Predictions of a model fitted to DFT for materials that may not exist (not first-principles results):

formula & symmetry & system & functional & result \\
\hline
tetragonal K$_{2}$BaNp$_{2}$O$_{7}$ & I4/mmm & - & ML-r2SCAN & hole mass 3.7 m_e \\
KNaLiP7 & C2/c & (001) surface & ML-r2SCAN & ionization potential 4.16 eV \\
RbAlO2 & Pna21 & - & ML-r2SCAN & bulk modulus 73 GPa \\
La$_{2}$Sn$_{5}$/CdSe (10$\bar{1}$0) Schottky junction & - & - & ML-r2SCAN & interface energy -0.70 J/m² \\